Wherever a method is named below, the value is a machine-learned estimate of what it would give, not a calculation or measurement. Some random noise has been added.

Using estimated r2SCAN+rVV10, we find that the relaxed separation work (lower of the values for leaving the impurity on the film or on the substrate) for an overlayer of Al (111) on AlF3 (01-12) with 4.9 boron atoms per square nanometre at the buried interface (remark: this method failed a lab check: a work of adhesion's change between two substrates) is 0.6 J m-2.
Going by estimated r2SCAN+rVV10, the interfacial work of separation (both surfaces relaxed, impurity retained by the one that binds it more strongly) for the In (101)/VSi-terminated V3Si (001) interface with 1.1e15 boron atoms per square centimetre (remark: this method has passed no lab check, and failed one on pairs that react) should be 1.4 J m-2.
Checked the estimated r²SCAN relaxed work of adhesion for the Cu (001)/ZrC (110) boundary decorated with zirconium at a coverage of 0.42 ML (remark: not checked against measurements) and got 2.9 J m-2.
If estimated r2SCAN+rVV10 is used for Re (0001) on PdSi (011) with 0.54 ML of silicon where the two meet (remark: this method has passed no lab check, and failed one on pairs that react), the resulting interfacial work of separation is 2.8 J m-2.
Modelling the Ru (0001)/Zr-terminated ZrB2 (0001) boundary decorated with aluminum at 6.4 atoms per nm² (remark: this method has passed no lab check, and failed one on pairs that react) with estimated r2SCAN+rVV10, one finds that the film-substrate work of separation (including relaxation, with the impurity remaining on the surface where it is more stable) is 3.39 J m-2.
With the estimated r²SCAN functional, the relaxed work of adhesion for a layer of Au (001) on a substrate of TaC (001) with 1.11 ML of carbon sandwiched between them (remark: not checked against measurements) works out to 0.7 J m-2.
